Estimates, from a fitted model

Columns: ML-estimated bulk modulus [GPa]; ML-estimated thermal conductivity [W/(m K)]; ML-estimated formation enthalpy per atom [eV/atom]; ML-estimated volume per atom [Å³ per atom]
GdGe0.03Si2.97B0.44: 102 18.6 -0.44 16.9
Ni₂Mo₃C₀.₆₄N₀.₃₆: 333 12.0 -0.15 12.1
Gd₂SrAl₂S₇: 61 0.87 -1.98 22
Co₂Sb₂S₇: 40.2 2.71 -0.35 19.8
NaInCr₄O₈: 179 5.2 -2.28 10.7
orthorhombic Co₄Y₅ (Pnma, No. 62): 65 1.84 -0.21 22
LaAl₁.₃Si₀.₇: 76 3.47 -0.67 23
Co3O3C: 172 3.83 -1.03 9.6
Tb2MnSi4Ge2: 104 12.9 -0.57 17.3
orthorhombic CeSi₆ (Cmcm, No. 63): 98 13.3 -0.25 18.6
tetragonal PbSe₁.₃Te₀.₇ (I4/mcm, No. 140): 41.8 0.66 -0.31 29
Cd2Fe3C11N18: 49.5 4.16 0.18 14.0
MnBr₂O₆: 21.5 2.35 -0.43 15.1
Ba₃La₂Ag₂S₇: 50 0.98 -1.95 27
As₁.₀₃Se₀.₈S₁.₂: 14.0 1.86 -0.13 25
CsEuNi4As4: 46.1 11.1 -0.60 20
Al₄GeC₄: 167 11.4 -0.15 11.7
Cs₆Co₄P₁₃: 26.6 2.17 -0.51 27
Cs4GeCl6: 13.0 0.354 -1.92 36
Ta₂.₈Nb₀.₂Sn₀.₉: 181 9.4 -0.12 18.4
Na₆Al₃B₂P₇: 35.4 3.10 -0.56 21
Mn₄V₂O₉: 115 2.88 -2.26 12.0
cubic HfN₀.₂₉₀₁C₀.₆₇₆₉ (Fm3̄m, No. 225): 261 42.4 -1.42 12.4
Li₂Ce(PO₄)₂: 67 3.35 -2.91 12.5